According to ML-r²SCAN, Ti7CuGe4MoIr [P-4m2] has a K0 of 160 GPa.
According to ML-HSE06 + spin-orbit coupling, the InP0.25As0.75/In0.5Al0.5As0.5Sb0.5 interface on a (001) GaSb substrate (remark: this method failed a lab check) has a valence-band offset (InAs0.75P0.25 minus In0.5Al0.5As0.5Sb0.5) of -0.2 eV.